ML estimates for real and hypothetical materials.

With ML-r2SCAN meta-GGA, we obtain for the (103) surface of ZnNi2Pt3 in P4/mmm a surface energy σ of 1.73 J m⁻².

Calculations on the (110) surface of CuScS2 in I-42d (from the bulk band edges) with ML-r2SCAN meta-GGA yield an E_vac − E_VBM of 5.36 eV.